Surrogate-model predictions

formula	theory	work per unit area to separate the interface into two free surfaces [J m⁻²]
TiGa₃(101) with a TiSi(210) overlayer	ML-r2SCAN+rVV10	2.6